Estimates for ideal, clean interfaces

Li3Sb(110)/AgAlTe2(101) stack / surrogate r2SCAN+rVV10 / W_sep: 0.64 J m⁻²
PrMg(100)/FeSi(100) stack / surrogate r2SCAN+rVV10 (remark: this method failed a lab check: work of separation) / W_sep: 3.14 J m⁻²
Pm(0001)/Cu2ZnSiS4(010) stack / surrogate r2SCAN+rVV10 (remark: this method failed a lab check: work of separation) / W_sep: 1.89 J m⁻²
Mo2N(001)/Cu2CdSnTe4(001) stack / surrogate r2SCAN+rVV10 (remark: this method failed a lab check: work of separation) / W_sep: 1.92 J m⁻²
film of Ta(110) on Ni2B(101) (CuAl2 structure) / surrogate r2SCAN+rVV10 (remark: this method has passed no lab check, and failed one on pairs that react) / W_sep: 4.93 J m⁻²
Ca3Ti2O7(110)/BiNbO4(010) stack / surrogate r2SCAN+rVV10 / W_sep: 0.77 J m⁻²
Mg(0001) on Li2SiO3(100) (lithium metasilicate structure) / surrogate r2SCAN+rVV10 (remark: this method failed a lab check: a work of adhesion's change between two substrates) / W_sep: 0.46 J m⁻²
BaCO3(101)/NaMgF3(010) stack / surrogate r2SCAN+rVV10 / W_sep: 0.72 J m⁻²